Estimated by a model fitted to DFT

R-3 Mo3Te4(10-11) on R-3 MgPdF6(01-12) by estimated r2SCAN+rVV10 (remark: this method failed a lab check: work of separation) → work per unit area to separate the interface into two free surfaces 0.75 J/m^2
Im-3m Cr(110) on F-43m HoNiSb(110) by estimated r2SCAN+rVV10 (remark: this method failed a lab check: work of separation) → work per unit area to separate the interface into two free surfaces 2.75 J/m^2
Mo3Ga (110) [Pm-3n]/BaTiO3 (010) [Amm2] interface by estimated r2SCAN+rVV10 (remark: this method failed a lab check: work of separation) → work per unit area to separate the interface into two free surfaces 1.95 J/m^2
MoSi2 (101) [I4/mmm]/W2C (101) [Pbcn] interface by estimated r2SCAN+rVV10 → work per unit area to separate the interface into two free surfaces 4.05 J/m^2
Cs (100) [Im-3m]/Na (110) [Im-3m] interface by estimated r2SCAN+rVV10 → work per unit area to separate the interface into two free surfaces 0.24 J/m^2
interface between Co (0001) and δ-MoN-type MoN (10−11) by estimated r2SCAN+rVV10 (remark: this method has passed no lab check, and failed one on pairs that react) → reversible work per unit area to separate the interface into two free surfaces 3.41 J/m^2
PrMg (110) [Pm-3m]/Ti2N (111) [P42/mnm] interface by estimated r2SCAN+rVV10 → work per unit area to separate the interface into two free surfaces 2.43 J/m^2
interface between Be (0001) and X2 oxyorthosilicate-type Y2SiO5 (−111) by estimated r2SCAN+rVV10 (remark: this method failed a lab check: a work of adhesion's change between two substrates) → reversible work per unit area to separate the interface into two free surfaces 1.27 J/m^2
Si (111) [Fd-3m]/Nd2O3 (01-11) [P-3m1] interface by estimated r2SCAN+rVV10 → work per unit area to separate the interface into two free surfaces 2 J/m^2
P-3m1 MgAl2C2(0001) on R-3m CuInO2(01-12) by estimated r2SCAN+rVV10 → work per unit area to separate the interface into two free surfaces 1.95 J/m^2
La2TiO5 (001) [Pnma]/ZnS (110) [F-43m] interface by estimated r2SCAN+rVV10 → work per unit area to separate the interface into two free surfaces 1.28 J/m^2
Cmcm TaB(010) on P-4m2 CdZnTe2(100) [zincblende (110)] by estimated r2SCAN+rVV10 (remark: this method failed a lab check: work of separation) → work per unit area to separate the interface into two free surfaces 2.28 J/m^2
BaNb4O6 (001) [P4/mmm]/CaO2 (001) [I4/mmm] interface by estimated r2SCAN+rVV10 (remark: this method failed a lab check: work of separation) → work per unit area to separate the interface into two free surfaces 1.6 J/m^2
V6Si5 (010) [Ibam]/MnPt (110) [P4/mmm] interface by estimated r2SCAN+rVV10 → work per unit area to separate the interface into two free surfaces 3.74 J/m^2
Sc2Te3 (001) [Fddd]/TiNiSn (110) [F-43m] interface by estimated r2SCAN+rVV10 → work per unit area to separate the interface into two free surfaces 2.02 J/m^2
P6/mmm ScB2(11-20) on Im-3m Mo(111) by estimated r2SCAN+rVV10 → work per unit area to separate the interface into two free surfaces 4.16 J/m^2
CaS (100) [Fm-3m]/Ba2PCl (10-14) [R-3m] interface by estimated r2SCAN+rVV10 → work per unit area to separate the interface into two free surfaces 0.52 J/m^2
HoTl (110) [Pm-3m]/Al2Ge2O7 (11-1) [C2/c] interface by estimated r2SCAN+rVV10 (remark: this method failed a lab check: work of separation) → work per unit area to separate the interface into two free surfaces 1.75 J/m^2
interface between Fe (110) and N-terminated ε-Fe2N-type Ta2N (−12−11) by estimated r2SCAN+rVV10 (remark: this method has passed no lab check, and failed one on pairs that react) → reversible work per unit area to separate the interface into two free surfaces 3.81 J/m^2
I-42m Cu2HgSiTe4(001) on F-43m BP(100) by estimated r2SCAN+rVV10 → work per unit area to separate the interface into two free surfaces 1.41 J/m^2
Y2BiO2 (001) [I4/mmm]/LaCuOS (001) [P4/nmm] interface by estimated r2SCAN+rVV10 (remark: this method failed a lab check: work of separation) → work per unit area to separate the interface into two free surfaces 1.98 J/m^2
TaN (11-20) [P-6m2]/ZnF2 (100) [P42/mnm] interface by estimated r2SCAN+rVV10 (remark: this method failed a lab check: work of separation) → work per unit area to separate the interface into two free surfaces 2.03 J/m^2
CuAu (001) [P4/mmm]/CuFeO2 (01-12) [R-3m] interface by estimated r2SCAN+rVV10 (remark: this method failed a lab check: work of separation) → work per unit area to separate the interface into two free surfaces 1.66 J/m^2
Cu2SnTe3 (010) [Imm2]/BaZrO3 (100) [Pm-3m] interface by estimated r2SCAN+rVV10 (remark: this method failed a lab check: work of separation) → work per unit area to separate the interface into two free surfaces 0.47 J/m^2